1. Sr2B2O5 [P21/c], Sr on B's site: ML-DD-RSH-CAM (remark: further charges may be stable) (0/−) level relative to the valence band maximum 3.56 eV